Rough figures, taken from calculations and perturbed at random.

The approximate r2SCAN meta-GGA result for the unrelaxed work of separation of crystalline MoNbN2/amorphous Al2O3, with 2 O/nm² at the interface (remark: a learned potential made the glass) is 3.0 J/m2.
The approximate HSE06 + spin-orbit coupling functional places the E_v(In0.375Ga0.625P) - E_v(In0.625Ga0.375P) for the InGaP (37.5% In)/InGaP (62.5% In) heterojunction (substrate: GaAs(001)) at -0.05 eV.
Entry for a N–vacancy defect pair (NO–VO) in m-hafnia: approximate HSE06 hybrid DFT E_b for neutral defects (positive = bound) = about 2.92 eV.
Turning to wide sample 3 of the contact of amorphous Ti0.50Si0.50 on silicon with Si replaced by P at plane 5, site 3 (4 Si neighbours), the approximate HSE06 (VASP, unrelaxed) energy of segregation from the bulk amounts to about -0.20 eV.
Entry for an Y–Y defect pair (YSn–YSn) in alpha-tin monoxide (P4/nmm): approximate HSE06 hybrid DFT E_CBM - E(0/+2) = 0.4 eV.
The table lists the approximate r2SCAN meta-GGA E(-1/+1) - E_VBM for Al incorporated on the Zn sublattice (AlZn) in zinc-blende ZnTe (remark: at or just beyond a band edge in HSE06) as about 1.42 eV.
Using approximate HSE06 hybrid DFT, we find that the maximum saddle-point energy of jumps in which the solute moves for diffusion of the F(O)-V(O) complex in GeO2 (germania) (P3121, α-quartz, 1+ charge state) is 2.33 eV.
The approximate r²SCAN with HSE06 band edges E_c − E_F at the interface for a WSi2 contact on InP(001) (remark: this method failed a lab check: a barrier's change between two contacts on one III–V crystal; this method failed a lab check: a barrier's change between two nitrides or other such compounds on Si or Ge) is 0.51 eV.
Note that the approximate HSE06 hybrid DFT ΔE for solute transfer (bulk GaN → bulk Al0.25Ga0.75N) for interfacial N-site Te in the Al0.25Ga0.75N/GaN(0001) heterostructure (2.85×10¹⁴/cm²) is about 0.25 eV.
The table lists the approximate HSE06 + spin-orbit coupling E_v(Al0.9375Ga0.0625As) - E_v(AlAs0.625P0.375) for Al0.9375Ga0.0625As/AlAs0.625P0.375 on Al0.9375Ga0.0625As(001) as 0.14 eV.
For a system consisting of a B–H defect pair (B(Si)–H(i)) in quartz (silica) (P3221), the approximate HSE06 hybrid DFT E(0/+1) - E_VBM is about 0.1 eV.
At the approximate HSE06 + spin-orbit coupling level, the E_c(Si0.46875Ge0.53125) - E_c(Si0.59375Ge0.40625) for the SiGe (40.625% Ge)/SiGe (53.125% Ge) heterojunction (substrate: Si0.4375Ge0.5625(001)) is about 0.1 eV.
The approximate HSE06 + spin-orbit coupling result for the E_c(Zn0.375Cd0.625S) - E_c(ZnS0.0625Se0.9375) of the ZnSSe (93.75% Se)/ZnCdS (37.5% Zn) heterojunction (substrate: GaAs(001)) is -0.4 eV.
Modelling the In0.0625Al0.9375As0.3125P0.6875/GaAs heterojunction (substrate: GaAs(001)) with approximate HSE06 + spin-orbit coupling, one finds that the E_c(GaAs) - E_c(In0.0625Al0.9375As0.3125P0.6875) is 0.34 eV.
In this work, the work per unit area to separate the interface into two free surfaces for hexagonal Hf(0001)/cubic HfO2(111) (remark: this method failed a lab check: work of separation) at the approximate r²SCAN+rVV10 level is about 2.85 J/m2.
Going by approximate r²SCAN+rVV10 with HSE06 band edges, the E_F − E_v at the interface for GaSe(0001) [P63/mmc] contacted by tetragonal Hf2Si(101) (remark: this method failed a lab check: a barrier's change between two metals on one substrate) should be about 1.41 eV.
We consider diffusion of interstitial Fe in HfZrO4 (HZO) (Pc, ordered ferroelectric, 3+ charge state, unpaired electrons: 1) (remark: If the spin changes on the way, to 3 unpaired electrons, the barrier in r2SCAN in the smaller cell could be as low as 2.37 eV; If the spin changes on the way, to 5 unpaired electrons, the barrier in r2SCAN could be as low as 2.23 eV; If the spin changes on the way, to 5 unpaired electrons, the barrier in HSE06 could be as low as 2.06 eV), for which the approximate r2SCAN meta-GGA [1 0 0] migration barrier is 2.8 eV.
